All results below come from a machine-learned surrogate that estimates what the named method would give; none is a calculation or measurement. Some random noise has been added.

In the case of Au at an interstitial site at the interface that Si(001) forms with Pd₂B (remark: an idealized interface), the minimum segregation energy (interface minus semiconductor interior, at the most favourable site) from ML-estimated r²SCAN is -1.92 eV.
The ML-estimated r²SCAN functional places the segregation energy (negative when the best interface site is more stable than a site inside the semiconductor) for a single Sn atom replacing Ge located at the Ge(001)/Ni₃Si boundary (remark: an idealized interface) at 0.1 eV.
The energy of segregation (dopant at the optimal interface site minus dopant in the semiconductor) obtained with ML-estimated r²SCAN for Ru on Ge(111) with the Te_Ge substitutional defect at the interface (remark: an idealized interface) is -2.26 eV.
The value we adopt for the ML-estimated r²SCAN dopant segregation energy (best interface site relative to the semiconductor interior, negative if the interface is preferred) of one Ge atom in place of a host Si atom placed at the Ta₂B (relaxed from COD 1511330)-on-Si(110) interface (remark: an idealized interface) is about 0.1 eV.
Within ML-estimated r²SCAN, the segregation energy (best interface site versus semiconductor bulk, negative values favour pile-up) for the S_Si substitutional defect at the SiGe(110) face beneath a layer of HfIr₃ (remark: an idealized interface) comes to about -2.14 eV.
Next is the Al_Si substitutional defect at the junction of TiCu₂Al and Si(111) (remark: an idealized interface), where ML-estimated r²SCAN puts the interfacial dopant segregation energy at -1.4 eV.
Turning to C at a site normally held by Si at the plane of contact between NbAl₃ and Si(001) (remark: an idealized interface), the ML-estimated r²SCAN segregation energy per dopant atom amounts to -0.2 eV.
For reference, the ML-estimated r²SCAN segregation energy per dopant atom for Mg substituting for Ge where Hf₅Si₃ (Mn5Si3 type) meets Ge(111) (remark: an idealized interface) is -1.9 eV.
Using ML-estimated r²SCAN, we find that the energy of segregation (dopant at the optimal interface site minus dopant in the semiconductor) for an interface between Hf₂Ni and Si(001) containing an extra Hf atom between lattice sites (remark: an idealized interface) is about -3.0 eV.
ML-estimated r²SCAN | Mg on a host lattice site at the Sb/Si(110) interface (remark: an idealized interface) | segregation energy per dopant atom | about -1.53 eV
The bulk-to-interface segregation energy that ML-estimated r²SCAN assigns to Nb at an interstitial site sitting between the a-HfO₂ film and the Si(001) surface (remark: an idealized interface; a learned potential made the glass) is 0.3 eV.
The table lists the ML-estimated r²SCAN interfacial segregation energy (energy at the preferred interface site, taking the semiconductor interior as zero) for an extra F atom between lattice sites at the buried interface of Sr₅Ge₃ (relaxed from COD 8101451)-covered Si(110) (remark: an idealized interface) as -4.38 eV.
Method: ML-estimated r²SCAN; property: segregation energy (final minus initial energy as the dopant leaves the semiconductor interior for the best interface site); structure: substitutional In on the Si site at the interface of Si(110) with an overlayer of Os (remark: an idealized interface); value: -1.0 eV.
For the dopant segregation energy of an interstitial H atom at the interface of Si(001) with an overlayer of Nb₃Sn (relaxed from COD 1523423) (remark: an idealized interface), ML-estimated r²SCAN yields -1.2 eV.
Note that the ML-estimated r²SCAN segregation energy (best interface site versus semiconductor bulk, negative values favour pile-up) for the B-on-Si substitution placed at the a-Y₀.₉Hf₀.₁O₁.₅₅-on-SiGe₃(001) interface (remark: an idealized interface; a learned potential made the glass) is about -0.8 eV.
Question: For an extra vanadium atom between lattice sites at the Si(110) face beneath a layer of Sr₅Ge₃ (remark: an idealized interface), what is the solute segregation energy (energy with the dopant at its preferred interface site less that with it in the semiconductor) in ML-estimated r²SCAN? Answer: -1.91 eV.
What does ML-estimated r²SCAN give for the energy of segregation (dopant at the optimal interface site minus dopant in the semiconductor) of Sn on a host lattice site at the YPt₂/Si(001) interface (remark: an idealized interface)? -0.2 eV.
The ML-estimated r²SCAN functional places the interfacial dopant segregation energy for a single As atom replacing Si at the interface of YZn₃ (relaxed from COD 2106397) on Si(110) (remark: an idealized interface) at -1.0 eV.
